Calculated results with some random noise added

- wurtzite GaN, Al_Ga-Mg_Ga pair: approximate HSE06 energy of the 0/-1 transition above the valence band top 0.24 eV
- α-Al2O3, 1NN complex of the H_i defect with F occupying one O site: approximate HSE06 (remark: a lower state of F_O–H_i(+3) may be missing) binding energy (positive if they attract) (Fermi level at the valence band's top) -0.12 eV
- wurtzite AlN, Ge occupying one Al site paired with Zr substituting for Al at nearest-neighbour distance: approximate HSE06 fixed-charge binding energy for Ge_Al(-1) + Zr_Al(+1) → Ge_Al–Zr_Al(0) 1.39 eV
- Cu2O in Pn-3m, complex of Cl at a site normally held by O and Cl at a site normally held by O at nearest-neighbour separation: approximate HSE06 depth of the -1/-2 level below the CBM 0.3 eV